Estimated by a model fitted to DFT

With ML-r2SCAN, we obtain for interstitial Sr, q = +2 in GaP (F-43m) (zinc-blende) a migration barrier of 1.5 eV. With ML-r2SCAN, we obtain for the Cr interstitial [0] in ZnSe (zinc-blende) a migration energy of 0.61 eV. Calculations on interstitial Cr in charge state 0 in GeO2 (P42/mnm) (rutile) with surrogate HSE06 yield a migration energy of 1.03 eV. Calculations on Fe on Ti moving with a neighbouring V_Ti in charge state -3 in TiO2 (anatase) with estimated HSE06 yield a migration barrier of 2.27 eV. Calculations on the 0 state of the interstitial Nb atom in ZnTe (zinc-blende) with ML-HSE06 yield a migration enthalpy of 1 eV. Calculations on As interstitial with charge +1 in rock-salt MgO with ML-predicted r2SCAN yield an energy barrier for diffusion (excluding formation) of 0.76 eV. Calculations on tantalum migration by the interstitial mechanism in CdTe (F-43m) (zinc-blende, charge +3) with ML-r2SCAN yield an energy barrier for diffusion (excluding formation) of 1.32 eV. Calculations on the 0 state of W_i in HfO2 (P21/c) (monoclinic) with estimated HSE06 yield an activation energy for migration of 2.88 eV. Calculations on the C_N-V_N pair carrying total charge +2 in Si2N2O (Cmc21) (orthorhombic) with ML-predicted r2SCAN yield a migration enthalpy of 3.95 eV. Calculations on Cr migration by the interstitial mechanism in SiC (P63mc) (4H, charge +3) with ML-estimated r2SCAN yield an energy barrier for diffusion (excluding formation) of 3.12 eV. Calculations on vacancy-assisted Y on Be sites (with V_Be) in the -1 charge state in wurtzite BeO with surrogate r2SCAN yield a long-range migration barrier of 2.51 eV. With surrogate HSE06, we obtain for Fe migration by the interstitial mechanism in SiO2 (P3221) (α-quartz, charge 0) a hopping barrier for long-range diffusion of 0.3 eV. With ML-estimated r2SCAN, we obtain for interstitial Se [0] in ZrO2 (tetragonal) a kinetic barrier to long-range diffusion of 0.98 eV. Calculations on interstitial Cu atoms carrying total charge 0 in bixbyite Sc2O3 with ML-r2SCAN yield a migration barrier of 0.75 eV. With estimated HSE06, we obtain for the +1 state of interstitially diffusing Pd in wurtzite GaN a migration barrier of 0.66 eV.